Approximate values from a learned model for materials that may not exist:

| compound | space group | system | method | remark | result |
|---|---|---|---|---|---|
| orthorhombic LiTiO(VO4) | Pnma, #62 | - | ML-r2SCAN+U and HSE06 | - | electronic permittivity 4.20 |
| Si1−xGex (x = 0.875)/indium arsenide heterostructure grown on GaSb(001) | - | - | ML-HSE06 + SOC | this method failed a lab check | hole barrier from the first layer into the second 0.68 eV |
| trigonal ordered Al0.75In0.75Ga1.5SbSeO5 | P-3, #147 | at 300 kelvin | ML-r2SCAN | - | isotopically pure lattice thermal conductivity 5.3 W/(m K) |
| Ca4Y3ScGe4O2 | C2 | - | ML-r2SCAN+rVV10 | - | shear modulus 51 GPa |
| hexagonal PtGe (platinum monogermanide) | P6/mmm, #191 | one platinum and one germanium atom with their lattice sites swapped, charge: 0 | ML-r2SCAN | - | energy to exchange two nearby atoms 1.92 eV |
| triclinic Ag18Bi5AuSe18 | P1, #1 | - | ML-r2SCAN+rVV10 | - | hole mass 1.44 m_e |
| Ta2Zn2Ni9Sb2Pt9 | Pm | - | ML-r2SCAN | - | plasma frequency 2.40 eV |
| SrBe2N2 | P-3m1 | neutral N vacancy, N-rich | ML-r2SCAN | - | defect formation energy 4.12 eV |
| LaCeS2F2 | P4mm | - | ML-r2SCAN | - | mean electron mass 0.57 electron masses |
| tetragonal YScAu8S8 | I4/m, #87 | - | ML-r2SCAN | - | bulk modulus 52 GPa |
| cubic WO2 (tungsten(IV) oxide) | Pa-3, #205 | neutral O vacancy defect, under oxygen-rich conditions | ML-r2SCAN | - | defect formation energy 5.53 eV |
| amorphous Sn33Ga25Ge23In19 oxide | - | - | ML-r2SCAN+rVV10 | a learned potential made the glass | Young's modulus 109 GPa |
| Ba2Ag2NiO2Te2 | I4/mmm | (001) surface, from the bulk band edges | ML-r2SCAN | - | ionization potential 5.16 eV |
| hexagonal Ti2Ge2N | P63/mmc, #194 | - | ML-r2SCAN | - | plasma frequency 4.60 eV |
| film of crystalline Zr3ScN4 on amorphous hafnium silicate, with 4.5 O/nm² at the interface | - | - | ML-r2SCAN | a learned potential made the glass; this method failed a lab check | effective work function 4.49 eV |
| BiVO4 | I41/amd | (100) surface, from the bulk band edges | ML-HSE06 | - | ionization potential 8.27 eV |